* BaAl2(P2O7)2 (P-1): ML-HSE06 ε_inf 2.55
* Hf5Si3 on a Si(100) substrate, with interfacial Se: ML-r2SCAN with HSE06 band edges (remark: this method failed a lab check) Schottky barrier height for electrons 0.27 eV
* Fd-3m LaPt2(110) on F-43m ZrCoBi(110): ML-r2SCAN+rVV10 with HSE06 band edges (remark: this method failed a lab check) Schottky barrier height for electrons 0.64 eV
* monoclinic Hf2GeO6 (#15): ML-r²SCAN mh 2.59 m_e